# Estimates from a network trained on simulations for possibly hypothetical materials

[ML-r²SCAN] amorphous SiO2/HfO2 with an oxide layer of 75% W and 25% In (remark: a learned potential made the glass; this method failed a lab check; the HfO2 is largely crystalline): threshold shift = -0.21 V
[ML-r²SCAN] (1 1 2)-oriented AlBe4SbTi2 surface (P4/mmm): work function = 4.3 eV